Throughout this document, values are a machine-learned model's estimates of what the named functional would produce, not calculations or measurements. Some random noise has been added.

For zircon, ZrSiO4 with one Y atom in place of a host Zr atom sitting right next to the Zn_i defect, ML-HSE06 gives the binding energy (neutral pair relative to its separate neutral parts, positive if bound) as 5.77 eV.
For one Pt atom in an interstitial position at the boundary between Ge(001) and a film of VRh (relaxed from COD 1523175) (remark: an idealized interface), ML-r2SCAN gives the segregation energy (best interface site versus semiconductor bulk, negative values favour pile-up) as about -1.4 eV.
In the ML-HSE06 description of the O-on-Te substitution and Cr at a site normally held by Zn on neighbouring sites in zinc-blende ZnTe, the pair dissociation energy (energy needed to split the neutral pair into isolated neutral defects) is 1.4 eV.
Evaluating the work of separation for PdCoO2(01-12) (delafossite structure) coated with Fe(110), with 3.5 atoms of Cl per square nanometre at the boundary (remark: this method has passed no lab check, and failed one on pairs that react) with ML-r2SCAN+rVV10 gives 0.8 J/m².
The ML-HSE06 pair binding energy (neutral charge states, negative if unbound) for the first-neighbour pair formed by substitutional Pd on the Al site and one Li atom in an interstitial position in α-Al2O3 is 1.7 eV.
With exchange and correlation described by ML-r2SCAN, the dopant segregation energy (positive if the dopant prefers the semiconductor interior to every interface site) for Nb3Ge (A15) on SiGe(110) with the vanadium interstitial at the interface (remark: an idealized interface) is -2.0 eV.
The short answer is that the ML-HSE06 binding energy (energy released when two neutral defects form a neutral pair) for one S atom in an interstitial position with the O-on-Ge substitution as its nearest neighbour in SiGe, ordered as zinc blende (the real alloy is random) is 2.87 eV.
If you need the work of adhesion (energy per area to part the interface into relaxed surfaces, leaving the impurity where the energy is lower) for Si3N4(10-10) (β-silicon nitride structure) coated with Ru(0001), with F at 3.4 atoms per nm² at the boundary (remark: not checked against measurements), ML-r2SCAN gives 0.00 J/m².
Evaluating the segregation energy for substitutional Be where HfRu (relaxed from COD 1538250) meets Si(001) (remark: an idealized interface) with ML-r2SCAN gives -1.75 eV.
Within ML-r2SCAN, the segregation energy (best interface site versus semiconductor bulk, negative values favour pile-up) for substitutional Se at the plane of contact between YAu (relaxed from COD 1510318) and Si(110) (remark: an idealized interface) comes to -2.8 eV.
At the ML-r2SCAN level, the relaxed interfacial work of separation for Au(111) on CrB-type VB(101) with an amount of H equivalent to 3/4 ML where the two meet (remark: not checked against measurements) is 0.74 J/m².
For the first-neighbour pair formed by an extra Ni atom between lattice sites and an interstitial H atom in silicon, the ML-HSE06 neutral-pair binding energy (positive when the pair is more stable than its separate neutral parts) is 1.16 eV.
